Predictions of a model fitted to DFT for materials that may not exist (not simulated directly).

Formula  Symmetry  Method  Remark  Result
K3LiGaNi3F13  P-31c  ML-r2SCAN+U and HSE06  -  static dielectric constant 5.77
amorphous Si-Al-O-N (cation ratio Si:Al = 89:11, N/(N+O) = 0.07)  -  ML-r2SCAN with HSE06's shift  a learned potential made the glass; this method failed a lab check  predicted Tauc gap 6.70 eV